Estimated by a model fitted to DFT

α-Al2O3 (R-3c, rhombohedral), defect pair of Al-site Ta and an Al-site vacancy
functional: ML-estimated hybrid DFT (HSE06)
remark: shallow levels aren't counted
(-/0) CTL above the VBM: 1.23 eV

m-HfO2, defect pair of Hf-site Fe and Hf-site W
functional: ML-hybrid DFT (HSE06)
binding energy (positive if bound) for neutral defects: 2.9 eV

alpha-quartz SiO2, defect pair of Si-site Mg and interstitial Na
functional: ML-predicted hybrid DFT (HSE06)
remark: shallow levels aren't counted
(-/0) CTL above the VBM: 2.1 eV

rock-salt MgO, Sb_i migration, q = +1
functional: estimated hybrid DFT (HSE06)
migration barrier: 0.85 eV

wurtzite AlN, defect pair of N-site Cl and Al-site Zn
functional: ML-estimated hybrid DFT (HSE06)
remark: shallow levels aren't counted
(-/+) CTL above the VBM: 5.24 eV

bixbyite In2O3 (Ia-3), Y on In's site next to interstitial H
functional: ML-predicted hybrid DFT (HSE06)
binding energy (positive if bound) for (Y_In–H_i)[+] formed from Y_In[0] + H_i[+]: 0.1 eV

ceria (CeO2) (Fm-3m), Ta on Ce's site next to a vacancy of O
functional: ML-estimated hybrid DFT (HSE06)
binding energy (positive if bound) for neutral defects: 0.38 eV

zircon (ZrSiO4), defect pair of Zr-site Na and Zr-site Ta
functional: ML-estimated hybrid DFT (HSE06)
binding energy (positive if bound) for neutral defects: 4.88 eV